Surrogate-model predictions

| Crystal | Symmetry | System | Method | Remark | Result |
|---|---|---|---|---|---|
| litharge-type SnO | - | Y on the Sn sublattice as a nearest neighbour of the Re_Sn substitutional defect | estimated HSE06 | - | energy released by the reaction Re_Sn(+1) + Y_Sn(+1) + e⁻ → Re_Sn–Y_Sn(+1) -0.03 eV |
| diamond cubic Si | - | Be at a Si site beside Au on the Si site | surrogate HSE06 | - | complex binding energy for total charge +1 1.7 eV |
| SiC | - | interstitial Cu atom, q = 0, 3C | ML-predicted HSE06 | - | migration barrier 1.42 eV |
| C | Fd-3m | nearest-neighbour configuration of an extra Fe atom between lattice sites and the Li_i defect | ML-predicted HSE06 | - | stabilization energy of the pair in Fe_i(0) + Li_i(+1) → Fe_i–Li_i(+1) 1.34 eV |
| monoclinic HfO2 | P21/c | nearest-neighbor pair of interstitial H and Ti in place of one Hf atom | ML-estimated HSE06 | shallow levels aren't counted | position of the 0/-2 level above the VBM 4.39 eV |
| alpha-quartz GeO2 | P3121 | Zn on Ge's site next to interstitial F | ML-HSE06 | - | binding energy (positive if they attract) (Fermi level at the conduction band's bottom) -1.22 eV |
| alpha-Al2O3 | R-3c | Ca_Al-Hf_Al pair | ML-HSE06 | - | binding energy associated with Ca_Al(-1) + Hf_Al(+1) → Ca_Al–Hf_Al(0) 0.72 eV |
| beta-Ga2O3 | C2/m | extra, interstitial C atom beside a C_i interstitial | estimated HSE06 | - | energy released by the reaction C_i(+1) + C_i(+1) → C_i–C_i(+2) 0.94 eV |
| 2H-WS2 | - | nearest-neighbor pair of the S vacancy and a Sr_W substitution | surrogate HSE06 | shallow levels aren't counted | transition level above valence band (0/-1) 0.7 eV |
| bixbyite In2O3 | Ia-3 | Br occupying one O site immediately neighbouring the B-on-In substitution | ML-predicted HSE06 | - | equilibrium binding energy at the conduction band's bottom 1.01 eV |
| cubic Sc2O3 | Ia-3 | Hf_Sc substitutional defect and an extra C atom between lattice sites on neighbouring sites | ML-predicted HSE06 | shallow levels aren't counted | thermodynamic charge transition level (+1/0) from the valence band 3.54 eV |
| zinc-blende SiGe | F-43m | Ag replacing a Si atom paired with Cu substituting for Ge, an ordered alloy | surrogate HSE06 | - | binding energy (positive if they attract) (Ag_Si(0) + Cu_Ge(0) → Ag_Si–Cu_Ge(0)) 1.24 eV |
| monoclinic ZrO2 | - | complex of one Ga atom in place of a host Zr atom and Ag substituting for Zr at nearest-neighbour separation | ML-estimated HSE06 | - | binding energy (positive if they attract) (Ag_Zr(0) + Ga_Zr(0) → Ag_Zr–Ga_Zr(0)) 1.13 eV |
| α-quartz SiO2 | - | interstitial B in the +1 charge state | ML-predicted HSE06 | - | migration enthalpy 1.69 eV |
| LaAlO3 | R-3c | Fe migration by the interstitial mechanism, rhombohedral, charge +3 | estimated r2SCAN | - | migration barrier 2.22 eV |
| wurtzite GaN | - | nearest-neighbour configuration of interstitial H and substitutional Nb on the Ga site | ML-HSE06 | - | binding energy when E_F lies at the valence band's top -0.67 eV |
| Cu2O | Pn-3m | migration of interstitial Ti, cuprite, charge 0 | ML-r2SCAN | - | migration energy 0.71 eV |
| wurtzite AlN | - | As on N's site next to Sn on Al's site | ML-estimated HSE06 | - | binding energy of the +1 complex 0.24 eV |
| InGaZnO4 | P2/m | substitutional Si on the In sublattice paired with a Sn atom occupying a Zn site, an ordered alloy | estimated HSE06 | shallow levels aren't counted | transition level for +3/+2 relative to the VBM 2.76 eV |
| cubic BN | - | Si_N-Li_i complex | ML-HSE06 | - | binding energy of the pair in charge state 0 1.48 eV |
| fluorite CaF2 | - | S at a site normally held by F paired with Sr at a site normally held by Ca at nearest-neighbour distance | ML-estimated HSE06 | - | neutral-state association energy 0.33 eV |
| HfZrO4 | Pc | La substituting for Hf immediately neighbouring the As_Hf substitutional defect, an ordered alloy | surrogate HSE06 | shallow levels aren't counted | charge transition level (+1/0) below the conduction band minimum 4.86 eV |
| β-Si3N4 | - | germanium on the silicon site paired with manganese in place of one silicon atom | ML-estimated HSE06 | - | reaction energy gain for Ge_Si(0) + Mn_Si(-2) → Ge_Si–Mn_Si(-2) -0.04 eV |
| cubic GaAs | - | one Mn atom in an interstitial position immediately neighbouring a single Cu interstitial | ML-predicted HSE06 | shallow levels aren't counted | ε(+1/0) referenced to the valence band edge 1.16 eV |